| crystal | space group | method | C44 [GPa] |
|---|---|---|---|
| Rh6PoO12 | C2 | ML-r2SCAN meta-GGA | 85 |
| Hf4C3O | Cmmm | ML-r2SCAN meta-GGA | 174 |
| Ni2Sc2LaB2N3 | I4/mmm | ML-r2SCAN meta-GGA | 87 |
| Ba2Zn3Al5 | Ibam | ML-r2SCAN meta-GGA | 48 |
| Fe3Ga2O10 | Cc | ML-r²SCAN+U | 67 |
| LaOsSi | P-62m | ML-r2SCAN meta-GGA | 64 |
| Sn2Al4MoY2 | I4/mmm | ML-r2SCAN meta-GGA | 46 |
| MgIrGa5 | P4/mmm | ML-r2SCAN meta-GGA | 32 |
| VIr3Mo4 | Pmmm | ML-r2SCAN meta-GGA | 173 |
| Sn2Sc2K6CsCl17 | P1 | ML-r2SCAN meta-GGA | 9 |
| RuLaN2 | Amm2 | ML-r2SCAN meta-GGA | 68 |
| TaNb3Ga2Se2 | P3m1 | ML-r2SCAN meta-GGA | 62 |
| RuSc16Bi15O48 | R3 | ML-r²SCAN+U | 50 |
| C14H22N2Sn | Cmcm | ML-r²SCAN+rVV10 | 4 |
| Cd2SrF7 | Cm | ML-r2SCAN meta-GGA | 24 |
| Cd3CuO4 | Pmma | ML-r2SCAN meta-GGA | 42 |
| Al3AuSr2 | Cm | ML-r2SCAN meta-GGA | 35 |
| ZnCdSr2S4 | R-3 | ML-r²SCAN+rVV10 | 23 |
| Ga4SnS3 | Cmmm | ML-r2SCAN meta-GGA | 23 |
| Eu4NbIr5 | Fmm2 | ML-r2SCAN meta-GGA | 37 |
| PHSF2 | P21/c | ML-r²SCAN+rVV10 | 6 |
| Sc4AlSbAu4 | Cmcm | ML-r2SCAN meta-GGA | 41 |
| ScTe2 | Immm | ML-r²SCAN+rVV10 | 20 |
| Al2AgPb4 | R-3m | ML-r2SCAN meta-GGA | 11 |
| MgZr4Si | P4/mcc | ML-r2SCAN meta-GGA | 68 |
| TaZr3C2As2 | P3m1 | ML-r2SCAN meta-GGA | 161 |
| Ca4PdRu3 | Pmmm | ML-r2SCAN meta-GGA | 27 |
| Mn3Bi2SbP6O24 | P1 | ML-r²SCAN+U | 39 |
| Fe2NaRb2F11 | P2/c | ML-r²SCAN+U | 14 |
| Fr2PBr5 | I4mm | ML-r²SCAN+rVV10 | 7 |
| B2Te5 | Cmcm | ML-r²SCAN+rVV10 | 4 |
| AuAgPd2Mg4 | R-3m | ML-r2SCAN meta-GGA | 27 |